{"formula": "I7 Nb3 Si1", "sg": "P3m1, trigonal", "xc": "ML-r²SCAN+rVV10", "effective mass of electrons in the (001) plane [m₀]": 1.73}
{"formula": "Cu1 O3 Pa1", "sg": "R-3, rhombohedral", "case": "interstitial Cu", "xc": "ML-r²SCAN with HSE06 band edges", "remark": "further charges may be stable", "donor level (+1/0) below E_c [eV]": 0.80}
{"formula": "SrV12Cu2Si2Sn2", "sg": "P1", "xc": "ML-r2SCAN", "smallest intraband plasma frequency [eV]": 0.94}
{"formula": "Al1 Pt1 Sc6 Ti6 Zn10", "sg": "Cmmm, orthorhombic", "xc": "ML-r2SCAN", "reflectance at the dip [%]": 45.4}
{"formula": "BaAl2Ir5", "sg": "Immm", "xc": "ML-r2SCAN", "opaque-surface solar absorptance α_sol [%]": 37.9}
{"formula": "As1 K1 O3", "sg": "P21/c, monoclinic", "xc": "ML-r²SCAN + SOC", "SOC-induced valence-band spin splitting [meV]": 0.00}
{"formula": "Co1 Fe1 Mg3 Te5", "sg": "P1, triclinic", "xc": "ML-r2SCAN", "E(lowest non-FM order) − E(FM) [meV per magnetic atom]": -75}
{"formula": "ordered LaP0.75As0.25", "sg": "Cmmm, orthorhombic", "xc": "ML-r²SCAN+rVV10", "ε_2 at 1.25 eV excluding the intraband (Drude) term": 8.9}
{"formula": "CdBe2Te3", "sg": "Fdd2", "case": "interstitial Be", "xc": "ML-DD-RSH-CAM", "remark": "further charges may be stable", "acceptor level (0/−1) below E_c [eV]": 0.86}
{"formula": "K1 Se2 Yb1", "sg": "P23, cubic", "xc": "ML-r2SCAN", "C44 [GPa]": 18.2}
{"formula": "TaMoO", "sg": "Pmn21", "xc": "ML-r2SCAN", "volume magnetization μ_0M [T]": 0.015}
{"formula": "Er1 Ga4 Ti2", "sg": "I4/mmm, tetragonal", "xc": "ML-r2SCAN", "ratio of absorption cross-section to particle volume for a small sphere suspended in water at wavelengths of 400 to 700 nm [μm²/μm³]": 12.8}
{"formula": "Ge3 Mg2 Ni1 Pt4", "sg": "P-4m2, tetragonal", "xc": "ML-r2SCAN", "ratio of absorption cross-section to particle volume for a small sphere suspended in water at wavelengths of 400 to 700 nm [μm²/μm³]": 18.9}
{"formula": "K8Ca5Hg2Sb8", "sg": "Pmc21", "case": "at 300 K", "xc": "ML-r²SCAN+rVV10", "isochoric heat capacity per unit volume [MJ/(m³ K)]": 1.20}
{"formula": "As10 In6 O23", "sg": "Cm, monoclinic", "case": "temperature: 300 K", "xc": "ML-r2SCAN", "thermal diffusivity α (lattice only) [mm²/s]": 0.73}
{"formula": "AgBa2AcTe4", "sg": "P2/m", "xc": "ML-r2SCAN", "r2SCAN band gap without spin-orbit coupling [eV]": 1.08}